Properties predicted by machine learning for known or invented materials (not calculations)

Task: estimate the ML-r2SCAN result for BaSbRuSeI7 in C2/c, monoclinic.
Answer: electronic permittivity by r2SCAN 6.7

Q: What does ML-HSE06 give for Sc2BaSiO6 in Cc, monoclinic?
A: The electronic permittivity is 3.4.

Q: What does ML-r2SCAN give for SnAg4Mg2GeSe2S6 in Pc, monoclinic?
A: The electronic permittivity by r2SCAN is 6.0.

Q: What does ML-r2SCAN give for Ca2MgC3O9 in Cc, monoclinic?
A: The electronic permittivity by r2SCAN is 2.6.

Q: What does ML-HSE06 give for sodium β-alumina in R3m, rhombohedral?
A: The electronic permittivity is 2.8.

Task: estimate the ML-HSE06 result for BiAl2ScB4O12 in R32, rhombohedral.
Answer: electronic permittivity 3.5

Q: What does ML-HSE06, on the structure from r2SCAN+U give for manganese aluminum titanium oxide (Mn3Al2Ti3O12) in Ia-3d, cubic?
A: The electronic permittivity is 3.9.

Q: What does ML-r2SCAN give for AlMgSbS in R3m, rhombohedral?
A: The electronic permittivity by r2SCAN is 6.6.

Task: estimate the ML-HSE06 result for SrB2S3O13 in Pnma, orthorhombic.
Answer: electronic permittivity 2.4

Q: What does ML-r2SCAN give for C12H16O5 in P-1, triclinic?
A: The electronic permittivity by r2SCAN is 2.6.

Task: estimate the ML-HSE06 result for calcium zinc oxide (CaZnO2) in R-3m, rhombohedral.
Answer: electronic permittivity 3.7

Q: What does ML-r2SCAN give for aluminum bismuth arsenide (Al2BiAs) in P-4m2, tetragonal?
A: The electronic permittivity by r2SCAN is 11.